ML estimates for materials that may not exist.

Crystal & Symmetry & Theory & K [GPa] \\
\hline
Cd4Fe2Co8F27 & C2 & ML-r2SCAN+U & 92 \\
Ca$_{5}$Bi$_{3}$ & P6$_{3}$/mcm & ML-r2SCAN+rVV10 & 35 \\
Y$_{4}$GaThS$_{4}$ & I4/m & ML-r2SCAN & 87 \\
CeH2O4 & P31 & ML-r2SCAN & 68 \\
Ho2Cr17N3 & R-3m & ML-r2SCAN & 103 \\
LaMgZnGa2 & I-4m2 & ML-r2SCAN & 68 \\
YRu$_{2}$Al$_{10}$ & P2$_{1}$/m & ML-r2SCAN & 118 \\
Ba$_{4}$Ca$_{4}$Zn$_{3}$Sn$_{2}$Bi$_{3}$ & P$\bar{1}$ & ML-r2SCAN & 30 \\
Ba5SbCu2O10 & I4/mmm & ML-r2SCAN+U & 102 \\
Y2Zn8HgAu7 & C2/m & ML-r2SCAN & 109 \\
Ag$_{2}$ZnGeSe$_{2}$S$_{2}$ & Fmm2 & ML-r2SCAN+rVV10 & 61 \\
Ca2Ir2Ga & C2/c & ML-r2SCAN & 94 \\
CaLaFeSbS$_{6}$ & Imm2 & ML-r2SCAN+U & 54 \\
Er$_{9}$Hf$_{3}$Zn$_{44}$ & Pmm2 & ML-r2SCAN & 93 \\
La$_{16}$Y$_{2}$ZnIn$_{4}$Ir & P1 & ML-r2SCAN & 35 \\
Si4Ag2AuZn & R-3m & ML-r2SCAN & 95 \\